Surrogate-model predictions

## cubic strontium titanate (100) covered by cubic YMg(110)
ML-r2SCAN+rVV10 results
remark: this method failed a lab check: work of separation
work of separation: 1.95 J/m²

## orthorhombic lanthanum rhodate (110) covered by tetragonal Sr₄P₂O(101)
ML-r2SCAN+rVV10 results
work of separation: 1.82 J/m²

## tetragonal AlGaAs₂(112) [zincblende (110)] covered by tetragonal strontium orthotitanate (001)
ML-r2SCAN+rVV10 results
work of separation: 0.78 J/m²

## hexagonal titanium(0001) covered by tetragonal tetrapalladium sulfide (001)
ML-r2SCAN+rVV10 results
work of separation: 5.23 J/m²

## cubic K₃OI(100) covered by cubic gallium phosphide (100)
ML-r2SCAN+rVV10 results
work of separation: 1.96 J/m²

## Pnma NiSi(001) on Pbca HfO2(001)
ML-r2SCAN+rVV10 results
remark: this method failed a lab check: work of separation
work of separation: 1.87 J/m²

## monoclinic copper germanium selenide (010) covered by cubic aluminum arsenide (110)
ML-r2SCAN+rVV10 results
work of separation: 1.6 J/m²

## aluminum(111) coating on hafnium germanate (112)
ML-r2SCAN+rVV10 results
remark: this method failed a lab check: a work of adhesion's change between two substrates
work of separation: 2.03 J/m²